Estimated by a model fitted to DFT

When the P_N-Zr_Al complex in wurtzite AlN is calculated with ML-HSE06 (remark: shallow levels aren't counted), the transition level above valence band (+4/+3) is 0.02 eV.

When an extra Cu atom between lattice sites with Cl on the O sublattice as its nearest neighbour in beta-Ga2O3 in C2/m is calculated with ML-HSE06 (remark: shallow levels aren't counted), the +2/0 ionization level above the VBM is 3.68 eV.

When the 1NN complex of Ga at a site normally held by Be with an extra F atom between lattice sites in wurtzite BeO is calculated with ML-HSE06 (remark: shallow levels aren't counted), the transition level above valence band (+1/0) is 1.29 eV.

When a Co atom at an interstitial site paired with a Cu atom at an interstitial site in silicon is calculated with estimated HSE06 (remark: shallow levels aren't counted), the transition level above valence band (+1/0) is 0.74 eV.

When the 1NN complex of substitutional Fe on the Hf site with the Co_i defect in polar orthorhombic HfO2 is calculated with surrogate HSE06 (remark: shallow levels aren't counted), the +3/+2 ionization level above the VBM is 0.7 eV.

We ran surrogate HSE06 on a complex of cadmium substituting for germanium and silicon substituting for germanium in quartz-type GeO2 (remark: shallow levels aren't counted) and found that its 0/-1 level relative to the VBM is 1.98 eV.

When a nearest-neighbor pair of a C interstitial and a missing Si atom in SiGe, ordered as zinc blende (the real alloy is random) is calculated with ML-predicted HSE06 (remark: shallow levels aren't counted), the -1/-2 thermodynamic level (from VBM) is 0.83 eV.

When the first-neighbour pair formed by substitutional O on the Si site and one O atom in an interstitial position in α-quartz SiO2 is calculated with estimated HSE06 (remark: shallow levels aren't counted), the ε(+2/+1) above the valence band maximum is 0.08 eV.

When the C_La-Y_La complex in rhombohedral LaAlO3 is calculated with ML-HSE06 (remark: shallow levels aren't counted), the +3/+2 thermodynamic level (from VBM) is 0.3 eV.

We ran surrogate HSE06 on the first-neighbour pair formed by one I atom in place of a host N atom and O occupying one N site in wurtzite GaN in P63mc (remark: shallow levels aren't counted) and found that its (+3/+1) level measured from the valence band maximum is 2.44 eV.

When a defect pair of a hydrogen interstitial and a vanadium interstitial in cubic yttrium oxide is calculated with surrogate HSE06 (remark: shallow levels aren't counted), the (+3/+2) defect level above the top of the valence band is 2.45 eV.

When N on the O site paired with a Sc atom occupying an Al site in α-Al2O3 is calculated with ML-estimated HSE06 (remark: shallow levels aren't counted), the transition level above valence band (+3/+1) is 1.04 eV.

We ran ML-estimated HSE06 on substitutional Ti on the Mg sublattice next to a K_i interstitial in MgO in Fm-3m (remark: shallow levels aren't counted) and found that its +1/0 thermodynamic level (from VBM) is 6.33 eV.

We ran ML-HSE06 on the Na_Si substitutional defect paired with one P atom in place of a host Si atom at nearest-neighbour distance in beta-Si3N4 (remark: shallow levels aren't counted) and found that its position of the +1/0 level above the VBM is 0.57 eV.

We ran estimated HSE06 on a complex of S in place of one As atom and a B vacancy in c-BAs (remark: shallow levels aren't counted) and found that its (-1/-2) level measured from the valence band maximum is 1.16 eV.

When the C_O-Li_Zn pair in zincite (ZnO) is calculated with surrogate HSE06 (remark: shallow levels aren't counted), the transition level above valence band (+1/0) is 1.58 eV.